Compound  Space group  Case  Functional  Median speed (heat carriers) [km/s]
monoclinic TiSrSi2O6  #15  T = 300 K  ML-r²SCAN+U  3.45